Surrogate-model predictions

Fm-3m Al(100) grown on I-4 Ni3P(100) by ML-r2SCAN+rVV10 → interfacial work of separation 3.2 J/m²
Pm-3n V3Ge(110) grown on I222 Ag2BaSnS4(001) by ML-r2SCAN+rVV10 (remark: this method failed a lab check: work of separation) → interfacial work of separation 3.2 J/m²
P213 CoSi(100) on Pnma Ca2Sn(100) by ML-r2SCAN+rVV10 (remark: this method failed a lab check: work of separation) → interfacial work of separation 1.7 J/m²
Fm-3m VN(100) grown on Pm-3m TiIr3(111) by ML-r2SCAN+rVV10 → interfacial work of separation 2.8 J/m²
Pb(111) on N-ended TaN(11−21) (ε-TaN structure) by ML-r2SCAN+rVV10 (remark: this method has passed no lab check, and failed one on pairs that react) → interfacial work of separation 1.3 J/m²
Nb(110) on KBr(110) (rock salt structure) by ML-r2SCAN+rVV10 (remark: this method failed a lab check: a work of adhesion's change between two substrates) → interfacial work of separation 0.5 J/m²
Cmcm NiB(110) grown on Fm-3m Co2FeAl(110) by ML-r2SCAN+rVV10 → interfacial work of separation 3.9 J/m²
rhenium diboride-type ReB2(10−10) with a Ca(001) overlayer by ML-r2SCAN+rVV10 (remark: this method has passed no lab check, and failed one on pairs that react) → interfacial work of separation 2.9 J/m²
Fd-3m ZrMo2(110) on P6/mmm TaB2(0001) by ML-r2SCAN+rVV10 → interfacial work of separation 5 J/m²
Fm-3m NaI(110) on I-42d CuAlSe2(110) by ML-r2SCAN+rVV10 → interfacial work of separation 0.4 J/m²
rutile-type SnO2(100) with a Hf(0001) overlayer by ML-r2SCAN+rVV10 (remark: this method failed a lab check: a work of adhesion's change between two substrates) → interfacial work of separation 5.6 J/m²
C2/m TaTe2(20-1) on P-3m1 HfS2(0001) by ML-r2SCAN+rVV10 (remark: this method failed a lab check: work of separation) → interfacial work of separation 0.3 J/m²
P6/mmm VB2(10-11) on Cmcm HfGe2(010) by ML-r2SCAN+rVV10 → interfacial work of separation 3.2 J/m²
Fd-3m Pd13Te3(100) grown on Fm-3m ZrN(100) by ML-r2SCAN+rVV10 → interfacial work of separation 2.9 J/m²
Fm-3m Pd(100) grown on R-3m Ti8C5(01-12) by ML-r2SCAN+rVV10 → interfacial work of separation 4.1 J/m²
Pm-3m SrTiO3(110) grown on Pnma CaZrO3(001) by ML-r2SCAN+rVV10 → interfacial work of separation 2.7 J/m²